Values estimated by a neural network for real and hypothetical materials (not calculations)

ML-DFT-PBEsol gives TaSn6Zn in P4/mmm a formation energy of 0.15 eV/atom.

ML-r²SCAN+U+rVV10 gives MnInF3 in Pm-3m a formation energy of -2.43 eV/atom.